Read every value below as a machine-learned estimate of what the stated method would give, not as a calculation or measurement. Some random noise has been added.

For EuSi2 on Ge(110) with Na at an interstitial site at the interface (remark: an idealized interface), the ML-predicted r2SCAN best-site segregation energy (interface minus semiconductor interior) is -1.8 eV.
Our ML-predicted HSE06 estimate of the neutral complex binding energy for bixbyite Sc2O3 in which a vacancy on the O sublattice has captured an extra S atom between lattice sites is 7.93 eV.
ML-predicted r2SCAN predicts the segregation energy (best interface site versus semiconductor bulk, negative values favour pile-up) for interstitial W at the interface between VSi2 and Ge(110) (remark: an idealized interface) to be -3.6 eV.
According to ML-predicted HSE06, the neutral-state binding energy for one Ag atom in an interstitial position immediately neighbouring a single Co atom replacing Ge in rutile GeO2 equals 3.72 eV.
Note that the ML-predicted r2SCAN dopant segregation energy for Bi at a site normally held by Ge at the Mo3Si/Ge(001) interface (remark: an idealized interface) is -1.28 eV.
Method: ML-predicted HSE06; property: neutral-pair binding energy; structure: the first-neighbour pair formed by the S-on-Si substitution and the Mn-on-Si substitution in Si (Fd-3m); value: 2.38 eV.
In this work, the relaxed interfacial work of separation for Pd(001) in contact with Sr-ended orthorhombic perovskite-type SrSnO3(010) across an interface containing a sheet density of 1.2e15 Mg atoms per cm² (remark: this method failed a lab check: a work of adhesion's change between two substrates) at the ML-predicted r2SCAN+rVV10 level is 1.59 J/m2.
If ML-predicted r2SCAN is used for an extra O atom between lattice sites at the buried interface of amorphous Mg0.8Al0.2O1.1-covered Si(001) (remark: an idealized interface; a learned potential made the glass), the resulting energy of segregation (dopant at the optimal interface site minus dopant in the semiconductor) is about -0.95 eV.
The stepwise interstitial binding energy obtained with ML-predicted HSE06 for an interstitial W atom held at the Si4V complex in germanium (remark: all defects neutral) is about 4.14 eV.
Property: work of separation after relaxation; system: Sn(100) in contact with ReB2(11-20) (rhenium diboride structure) across an interface containing 8.0 atoms/nm² of N (remark: not checked against measurements); ML-predicted r2SCAN value: 1.01 J/m2.
For the pair binding energy (energy of the isolated neutral defects minus that of the neutral pair) of Sb substituting for Si and an interstitial Ag atom on neighbouring sites in 4H-SiC, ML-predicted HSE06 yields about 0.3 eV.
The ML-predicted r2SCAN functional places the segregation energy (energy change on moving the dopant from inside the semiconductor to its most stable interface site) for an interstitial S atom at the boundary between Si(111) and a film of Ti3Pt5 (remark: an idealized interface) at -1.8 eV.
